CsKLiTlTe2 [P-3m1] | ML-r²SCAN+rVV10 | estimated band gap 1.81 eV
Y3Ga5O8I4Br4 [Cmm2] | ML-r²SCAN+rVV10 | shear modulus 18.9 GPa
MnCo5N2 [Cmmm] | ML-r²SCAN | bulk modulus 190 GPa
trigonal tin disulfide (0001)/hexagonal gallium(II) sulfide (0001) | ML-r²SCAN+rVV10 with HSE06 band edges | valence offset (film less substrate) -1.23 eV
(001) CaY2MgO5 surface [Pnma] | ML-r²SCAN | surface energy 1.26 J/m²
(210) Fe2MnMg surface [Fm-3m] | ML-r²SCAN | work function 3.74 eV
(10-14) W3SiN5 surface [R3m] | ML-r²SCAN | surface energy 2.35 J/m²
RuTeS [P213] | ML-r²SCAN+rVV10 | bulk modulus 150 GPa
non-crystalline Sn0.66Zr0.23In0.11O1.945 | ML-r²SCAN+rVV10 (remark: a learned potential made the glass) | formation energy -2.19 eV/atom
PdNbSe2 [Pmna] | ML-r²SCAN+rVV10 | formation energy -0.73 eV per atom
BeGaON [Pca21], carbon dopant on a nitrogen site (CN) | ML-HSE06 (remark: further charges may be stable) | transition level above valence band (0/-1) 1.71 eV
Zr3ScO [Pm-3m] | ML-r²SCAN | estimated band gap 0.00 eV